As2Fe2O7Sr is described by an ML-estimated refractive index of 1.9.
BaAg1.7Na0.3GeS4 is described by an ML-estimated energy gap of 2.06 eV.
Al2.1Au0.5S1.9 is described by an ML-estimated energy gap of 1.81 eV.
In0.9Co0.1GePSe is described by an ML-estimated energy gap of 1.32 eV.
In4O9Tl2 is described by an ML-estimated high-frequency dielectric constant of 5.2.
Fe1.06Te0.89Se0.11 is described by an ML-estimated Debye temperature of 153 kelvin.
Gd2S2Se is described by an ML-estimated C_44 of 26.6 GPa.
Re0.95Mo0.05 is described by an ML-estimated Debye temperature of 333 kelvin.
PdCo0.99Fe0.01O2 is described by an ML-estimated elastic constant c11 of 396 GPa.
B2Cr5Si is described by an ML-estimated Young's modulus E of 400 GPa.
GeP2Rb2 is described by an ML-estimated energy gap of 2.51 eV.
Ni3Sc5 is described by an ML-estimated formation enthalpy of -0.47 eV per atom.